Task: estimate the ML-r2SCAN+rVV10 result for monoclinic NpPb2Rb3Te6 [C2/m, No. 12].
Answer: Drude plasma frequency 1.25 eV

Q: What does ML-r²SCAN give for tetragonal Rh2SrSb [I4/mmm, No. 139]?
A: The predicted band gap is 0.00 eV.

Q: What does ML-HSE06 give for Mg on Cu's site in La3CuSiSe7 [P63] (remark: further charges may be stable)?
A: The E(+/0) - E_VBM is 2.30 eV.

Q: What does ML-r2SCAN+rVV10 give for a Ta(110)/ScAlO3(001) stack (remark: this method failed a lab check)?
A: The work of interfacial separation is 2.39 J/m².

Q: What does ML-r2SCAN with HSE06's shift give for Nb-Si-O-N glass (cation ratio Nb:Si = 67:33, N/(N+O) = 0.43) (remark: a learned potential made the glass; this method failed a lab check)?
A: The predicted Tauc gap energy E_T is 3.13 eV.

Task: estimate the ML-r2SCAN+rVV10 result for Zr2Os4Br9Cl3F6 [C2/c].
Answer: predicted band gap 0.86 eV

Q: What does ML-r2SCAN+D3 give for Ge–Se glass (36 at.% Ge and 64 at.% Se) (remark: a learned potential made the glass)?
A: The per-atom formation energy is -0.17 eV per atom.

Q: What does ML-r2SCAN+rVV10 give for Rb2Ga4O7 [P21]?
A: The bulk modulus B is 68 GPa.

Task: estimate the ML-r²SCAN result for a (010)-oriented orthorhombic ZnCu3Y2 surface [Fmmm, No. 69].
Answer: surface energy γ 1.33 J/m²

Task: estimate the ML-r²SCAN result for tetragonal SiV4S8 [I-4m2, No. 119].
Answer: bulk modulus B 71 GPa

Q: What does ML-r2SCAN+rVV10 give for C16H26P2O7 [P1]?
A: The ΔH_f is -0.42 eV per atom.

Task: estimate the ML-r2SCAN with HSE06 band edges result for InP3 on c-BN(110) (remark: this method failed a lab check).
Answer: E_c − E_F at the interface 2.87 eV

Task: estimate the ML-r²SCAN result for cubic Au2Ir3Sc36La2Ca16 [Im-3m, No. 229].
Answer: shear modulus G 20.9 GPa

Task: estimate the ML-r²SCAN result for Na2LaYCo8P8 [Amm2].
Answer: ΔH_f -0.79 eV per atom

Task: estimate the ML-r²SCAN result for SiGaOx glass (Si:Ga = 83:17) (remark: a learned potential made the glass).
Answer: static dielectric constant 4.43

Q: What does ML-r²SCAN give for NbW in contact with a-SiO2 (remark: a learned potential made the glass)?
A: The unrelaxed W_sep is 2.22 J/m².